# Neural-network predictions for possibly hypothetical materials (not calculations)

Calculations on CeAg2Cs2Se4 (No. 12) with ML-r2SCAN+rVV10 yield a distance to the next valence band of its spin of 0.180 eV.